Neural-network predictions (not first-principles results)

Ni8ZnGe2 (space group Immm) by ML-r2SCAN meta-GGA → cohesive energy 4.37 eV/atom
tetragonal TiPtCo (space group P-4) by ML-r2SCAN meta-GGA → cohesive energy 5.67 eV/atom
orthorhombic RhZrOs2 (space group Amm2) by ML-r2SCAN meta-GGA → cohesive energy 7.18 eV/atom
orthorhombic La4SnN2 (space group Cmcm) by ML-r²SCAN+rVV10 → cohesive energy 5.49 eV/atom
orthorhombic Sc5Ge (space group Cmmm) by ML-r2SCAN meta-GGA → cohesive energy 4.27 eV/atom
triclinic Zr3Sn4Bi6Se18S (space group P-1) by ML-r²SCAN+rVV10 → cohesive energy 3.83 eV/atom
Li2YNpTe4 (space group P2/m) by ML-r²SCAN+rVV10 → cohesive energy 4.23 eV/atom
TcRhSi (space group I-4) by ML-r2SCAN meta-GGA → cohesive energy 5.96 eV/atom
ZnP (space group C2/m) by ML-r2SCAN meta-GGA → cohesive energy 2.65 eV/atom
BaAl2Br8 (space group P2/c) by ML-r²SCAN+rVV10 → cohesive energy 3.57 eV/atom
Ta4AlC2S (space group P-6m2) by ML-r2SCAN meta-GGA → cohesive energy 7.34 eV/atom
orthorhombic Sr4Al6BC2 (space group Pmm2) by ML-r2SCAN meta-GGA → cohesive energy 4.07 eV/atom
tetragonal In5Ga (space group P4/mmm) by ML-r2SCAN meta-GGA → cohesive energy 2.41 eV/atom
MgCoAl2 (space group P21/c) by ML-r2SCAN meta-GGA → cohesive energy 3.70 eV/atom
orthorhombic K6SbN (space group Cmme) by ML-r²SCAN+rVV10 → cohesive energy 1.89 eV/atom
orthorhombic BiWSbO6 (space group Pca2_1) by ML-r²SCAN+rVV10 → cohesive energy 5.30 eV/atom